SrHf0.5Ti0.5O3/KTaO3 on PbTiO3(001)
functional: an ML model of a dielectric-dependent hybrid with spin–orbit coupling
remark: this method failed a lab check
hole barrier from the first layer into the second: 0.03 eV

NaTa<sub>x</sub>Sb<sub>1−x</sub>O<sub>3</sub> (x = 0.5)/CaSnO<sub>3</sub> heterojunction, strained to CaSnO<sub>3</sub> (001)
functional: an ML model of a dielectric-dependent hybrid with spin–orbit coupling
remark: this method failed a lab check
hole barrier from the first layer into the second: 0.15 eV

β-AlGaO<sub>3</sub>/β-(Al<sub>x</sub>Ga<sub>1−x</sub>)<sub>2</sub>O<sub>3</sub> (x = 0.75) heterojunction, strained to β-Al<sub>0.75</sub>Ga<sub>1.25</sub>O<sub>3</sub> (001)
functional: an ML model of a dielectric-dependent hybrid with spin–orbit coupling
remark: this method failed a lab check
hole barrier from the first layer into the second: 0.17 eV

NaSbO<sub>3</sub>/BiGa<sub>x</sub>In<sub>1−x</sub>O<sub>3</sub> (x = 0.5) heterojunction, strained to Na<sub>0.5</sub>Ag<sub>0.5</sub>Ta<sub>0.5</sub>Nb<sub>0.5</sub>O<sub>3</sub> (001)
functional: an ML model of a dielectric-dependent hybrid with spin–orbit coupling
remark: this method failed a lab check
hole barrier from the first layer into the second: -1.63 eV

β-Ga<sub>2</sub>O<sub>3</sub>/β-Al<sub>x</sub>In<sub>1−x</sub>GaO<sub>3</sub> (x = 0.5) heterojunction, strained to β-Al<sub>0.25</sub>In<sub>0.25</sub>Ga<sub>1.5</sub>O<sub>3</sub> (010)
functional: an ML model of a dielectric-dependent hybrid with spin–orbit coupling
remark: this method failed a lab check
hole barrier from the first layer into the second: -0.19 eV

β-Al<sub>1.5</sub>In<sub>0.25</sub>Ga<sub>0.25</sub>O<sub>3</sub>/β-(Al<sub>x</sub>Ga<sub>1−x</sub>)<sub>2</sub>O<sub>3</sub> (x = 0.375) heterojunction, strained to β-Al<sub>1.5</sub>Ga<sub>0.5</sub>O<sub>3</sub> (010)
functional: an ML model of a dielectric-dependent hybrid with spin–orbit coupling
remark: this method failed a lab check
hole barrier from the first layer into the second: -0.19 eV

β-Al1.25In0.25Ga0.5O3/β-Al0.5Ga1.5O3 on β-AlGaO3(010)
functional: an ML model of a dielectric-dependent hybrid with spin–orbit coupling
remark: this method failed a lab check
hole barrier from the first layer into the second: -0.20 eV

β-Al<sub>0.25</sub>In<sub>0.5</sub>Ga<sub>1.25</sub>O<sub>3</sub>/β-Al<sub>x</sub>In<sub>1−x</sub>GaO<sub>3</sub> (x = 0.75) heterojunction, strained to β-Ga<sub>2</sub>O<sub>3</sub> (−201)
functional: an ML model of a dielectric-dependent hybrid with spin–orbit coupling
remark: this method failed a lab check
hole barrier from the first layer into the second: 0.33 eV

KTa<sub>x</sub>Sb<sub>1−x</sub>O<sub>3</sub> (x = 0.5)/CaSnO<sub>3</sub> heterojunction, strained to KTaO<sub>3</sub> (001)
functional: an ML model of a dielectric-dependent hybrid with spin–orbit coupling
remark: this method failed a lab check
hole barrier from the first layer into the second: 0.23 eV

β-Al0.25Ga1.75O3/β-In0.5Ga1.5O3 on β-Ga2O3(010)
functional: an ML model of a dielectric-dependent hybrid with spin–orbit coupling
remark: this method failed a lab check
hole barrier from the first layer into the second: -0.02 eV

β-Al<sub>0.25</sub>In<sub>0.25</sub>Ga<sub>1.5</sub>O<sub>3</sub>/β-Al<sub>0.75</sub>In<sub>0.5</sub>Ga<sub>0.75</sub>O<sub>3</sub> heterojunction, strained to β-AlIn<sub>0.5</sub>Ga<sub>0.5</sub>O<sub>3</sub> (010)
functional: an ML model of a dielectric-dependent hybrid with spin–orbit coupling
remark: this method failed a lab check
hole barrier from the first layer into the second: 0.00 eV

La<sub>x</sub>Bi<sub>1−x</sub>ScO<sub>3</sub> (x = 0.5)/Ca<sub>0.5</sub>Pb<sub>0.5</sub>Hf<sub>0.5</sub>Ti<sub>0.5</sub>O<sub>3</sub> heterojunction, strained to LSAT (001)
functional: an ML model of a dielectric-dependent hybrid with spin–orbit coupling
remark: this method failed a lab check
hole barrier from the first layer into the second: -0.23 eV

BaSn<sub>x</sub>Ge<sub>1−x</sub>O<sub>3</sub> (x = 0.75)/CaGeO<sub>3</sub> heterojunction, strained to SmScO<sub>3</sub> (001)
functional: an ML model of a dielectric-dependent hybrid with spin–orbit coupling
remark: this method failed a lab check
hole barrier from the first layer into the second: -0.32 eV

Ca<sub>x</sub>Pb<sub>1−x</sub>ZrO<sub>3</sub> (x = 0.5)/Ba<sub>0.5</sub>Ca<sub>0.5</sub>Zr<sub>0.75</sub>Ge<sub>0.25</sub>O<sub>3</sub> heterojunction, strained to Ba<sub>0.5</sub>Sr<sub>0.5</sub>Zr<sub>0.75</sub>Hf<sub>0.25</sub>O<sub>3</sub> (001)
functional: an ML model of a dielectric-dependent hybrid with spin–orbit coupling
remark: this method failed a lab check
hole barrier from the first layer into the second: 1.28 eV

BaSnO<sub>3</sub>/K<sub>x</sub>Na<sub>1−x</sub>TaO<sub>3</sub> (x = 0.5) heterojunction, strained to KTaO<sub>3</sub> (001)
functional: an ML model of a dielectric-dependent hybrid with spin–orbit coupling
remark: this method failed a lab check
hole barrier from the first layer into the second: -0.34 eV

PbTiO3/Ca0.5Pb0.5SnO3 on BaSn0.5Ge0.5O3(001)
functional: an ML model of a dielectric-dependent hybrid with spin–orbit coupling
remark: this method failed a lab check
hole barrier from the first layer into the second: 0.44 eV

KTaO<sub>3</sub>/BiAlO<sub>3</sub> heterojunction, strained to LSAT (001)
functional: an ML model of a dielectric-dependent hybrid with spin–orbit coupling
remark: this method failed a lab check
hole barrier from the first layer into the second: -0.73 eV

PbSn0.5Ti0.5O3/LaGaO3 on SrSnO3(001)
functional: an ML model of a dielectric-dependent hybrid with spin–orbit coupling
remark: this method failed a lab check
hole barrier from the first layer into the second: 0.81 eV

KNbO<sub>3</sub>/K<sub>x</sub>Ag<sub>1−x</sub>NbO<sub>3</sub> (x = 0.5) heterojunction, strained to Sr<sub>0.5</sub>Pb<sub>0.5</sub>TiO<sub>3</sub> (001)
functional: an ML model of a dielectric-dependent hybrid with spin–orbit coupling
remark: this method failed a lab check
hole barrier from the first layer into the second: -0.44 eV

KNbO<sub>3</sub>/PbHf<sub>x</sub>Ti<sub>1−x</sub>O<sub>3</sub> (x = 0.75) heterojunction, strained to AgNbO<sub>3</sub> (001)
functional: an ML model of a dielectric-dependent hybrid with spin–orbit coupling
remark: this method failed a lab check
hole barrier from the first layer into the second: -0.99 eV

CaSnO<sub>3</sub>/NaTa<sub>x</sub>Sb<sub>1−x</sub>O<sub>3</sub> (x = 0.5) heterojunction, strained to CaTiO<sub>3</sub> (001)
functional: an ML model of a dielectric-dependent hybrid with spin–orbit coupling
remark: this method failed a lab check
hole barrier from the first layer into the second: 0.10 eV

LaScO<sub>3</sub>/KTaO<sub>3</sub> heterojunction, strained to SrGeO<sub>3</sub> (001)
functional: an ML model of a dielectric-dependent hybrid with spin–orbit coupling
remark: this method failed a lab check
hole barrier from the first layer into the second: 0.45 eV

Ba<sub>0.5</sub>Ca<sub>0.5</sub>Sn<sub>0.5</sub>Ti<sub>0.5</sub>O<sub>3</sub>/KNb<sub>x</sub>Sb<sub>1−x</sub>O<sub>3</sub> (x = 0.25) heterojunction, strained to LaScO<sub>3</sub> (001)
functional: an ML model of a dielectric-dependent hybrid with spin–orbit coupling
remark: this method failed a lab check
hole barrier from the first layer into the second: 0.00 eV

BiAl0.75Sc0.25O3/LaSc0.5In0.5O3 grown on BaTiO3(001)
functional: an ML model of a dielectric-dependent hybrid with spin–orbit coupling
remark: this method failed a lab check
hole barrier from the first layer into the second: 0.71 eV